Surrogate-model predictions

## InGaAs₂(001) [P-4m2] [zincblende (100)]/Rb₂HgO₂(001) [I4/mmm] stack
ML-predicted r²SCAN+rVV10 results
separation work: 0.6 J/m2

## R-3m SrZrN2(10-14) on Fd-3m ZnAl2S4(100)
ML-predicted r²SCAN+rVV10 results
separation work: 1.08 J/m2

## CaTiO₃(010) [Pnma]/SmSI(0001) [R-3m] stack
ML-predicted r²SCAN+rVV10 results
separation work: 0.39 J/m2

## Pnma PbBr2(001) on F-43m GaN(110)
ML-predicted r²SCAN+rVV10 results
separation work: 0.52 J/m2

## I4/mcm Nb5Si3(101) on Cmc21 Ge2ON2(110)
ML-predicted r²SCAN+rVV10 results
remark: this method failed a lab check: work of separation
separation work: 3.28 J/m2

## Mo(110)/PbWO₄(101) (scheelite type) interface
ML-predicted r²SCAN+rVV10 results
remark: this method failed a lab check: a work of adhesion's change between two substrates
ideal work of separation (W_sep): 0.85 J/m2

## CuAu(101) [P4/mmm]/SrPd₅(10-10) [P6/mmm] stack
ML-predicted r²SCAN+rVV10 results
separation work: 2.93 J/m2

## CuZn(110)/YTaO₄(−111) (M′-fergusonite type) interface
ML-predicted r²SCAN+rVV10 results
remark: this method failed a lab check: a work of adhesion's change between two substrates
ideal work of separation (W_sep): 0.68 J/m2

## W₂C(010) [Pbcn]/Cu₃Au(110) [Pm-3m] stack
ML-predicted r²SCAN+rVV10 results
separation work: 3.64 J/m2

## Co₂FeAl(111) [Fm-3m]/ZrSiO₄(100) [I4₁/amd] stack
ML-predicted r²SCAN+rVV10 results
remark: this method failed a lab check: work of separation
separation work: 1.27 J/m2

## Pm-3m YMg(100) on Pnma Ca2Ge(001)
ML-predicted r²SCAN+rVV10 results
remark: this method failed a lab check: work of separation
separation work: 1.31 J/m2

## Y₅Ge₃(10-10) [P6₃/mcm]/TiRe(110) [Pm-3m] stack
ML-predicted r²SCAN+rVV10 results
separation work: 3.73 J/m2

## TiAl(101)/W₅Si₃(101) (W5Si3 type) interface
ML-predicted r²SCAN+rVV10 results
remark: this method has passed no lab check, and failed one on pairs that react
ideal work of separation (W_sep): 4.03 J/m2

## P4/mmm BaNb4O6(001) on P-31m BaSb2O6(11-20)
ML-predicted r²SCAN+rVV10 results
remark: this method failed a lab check: work of separation
separation work: 2.06 J/m2

## Cr(110) on RhSi(001) (FeSi structure)
ML-predicted r²SCAN+rVV10 results
remark: this method has passed no lab check, and failed one on pairs that react
ideal work of separation (W_sep): 3.84 J/m2

## Ga₂AsP(112) [P-4m2] [zincblende (110)]/LaGaO₃(001) [Pnma] stack
ML-predicted r²SCAN+rVV10 results
separation work: 1.52 J/m2